# A fitted model's guesses for real and hypothetical materials (not simulated directly)

formula; symmetry; method; vibrational contribution to the free energy at 600 K [meV per atom]
Pr4PPdRhO11; C2/c; ML-r2SCAN meta-GGA; -57
Hf12Ga7Ge2N9; Pm; ML-r2SCAN meta-GGA; -108
Mn3Te6Pd13S2; P-1, triclinic; ML-r2SCAN+rVV10; -202
La2Be2SiO7; P-421m, tetragonal; ML-r2SCAN meta-GGA; -9
Co2HfSnO6; P21/c, monoclinic; ML-r2SCAN+U; -54
CsNaNi2Br6; R3; ML-r2SCAN+U+rVV10; -218
BaSrLaNbO6; P222, orthorhombic; ML-r2SCAN meta-GGA; -99
Ba4Zr4CoNi3S12; Cmc21; ML-r2SCAN meta-GGA; -142
Pa6Tl4Te3Se22; Pmmn, orthorhombic; ML-r2SCAN+rVV10; -229
H12Br2N3Cl; P-43m; ML-r2SCAN+rVV10; 127
AgTmHfS4; Imma; ML-r2SCAN meta-GGA; -155
Mg2HfO4; P4122, tetragonal; ML-r2SCAN meta-GGA; -30
BiTeI; P63mc; ML-r2SCAN+rVV10; -276
Mg2NiMn3S8; R-3m, rhombohedral; ML-r2SCAN meta-GGA; -112
TlZn8In8Ga7Te16O16; C2, monoclinic; ML-r2SCAN meta-GGA; -147
CdMn(AsO4)(OH); Pnma; ML-r2SCAN+U; -23
Sr3RuO5; C2/c; ML-r2SCAN meta-GGA; -84
Mg3ScN3; P-31m; ML-r2SCAN meta-GGA; -23
Bi4TeO7F4; Cmcm, orthorhombic; ML-r2SCAN+rVV10; -103
La2OSeF2; R-3m, rhombohedral; ML-r2SCAN meta-GGA; -127
LaNiSn; F-43m; ML-r2SCAN meta-GGA; -218
Er2Tm2FeBiSb2O14; Imma; ML-r2SCAN+U; -63
ZrNi4P2; P42/mnm, tetragonal; ML-r2SCAN meta-GGA; -105
ZnInAlSe2S2; C2, monoclinic; ML-r2SCAN meta-GGA; -143